Rough figures, taken from calculations and perturbed at random

When Y occupying one Al site with C substituting for Al as its nearest neighbour in sapphire (Al2O3) is calculated with approximate HSE06 (remark: C_Al–Y_Al(-3) can rearrange into a lower defect; C_Al–Y_Al(-3) is lower with its parts further apart; C_Al–Y_Al(-3) has rearranged away from the named sites), the (-1/-3) level measured from the valence band maximum is 5.87 eV.